Rough figures, taken from calculations and perturbed at random

crystal & space group & case & method & result \\
\hline
beta-Ga2O3 & C2/m & N on O's site next to interstitial H & approximate hybrid DFT (HSE06) & binding energy E$_{b}$ for (N$_\text{O}$-H$_\text{i}$)$^{•••}$ formed from N$_\text{O}^{••}$ + H$_\text{i}^{•}$ (> 0 is attractive) -0.57 eV \\
Si-I & - & complex of a substitutional boron dopant and a substitutional gallium dopant (B$_\text{Si}$–Ga$_\text{Si}$) & approximate hybrid DFT (HSE06) & binding energy E$_{b}$ for (B$_\text{Si}$-Ga$_\text{Si}$)$^{×}$ formed from B$_\text{Si}$′ + Ga$_\text{Si}$′ + 2 h⁺ (> 0 is attractive) 0.49 eV \\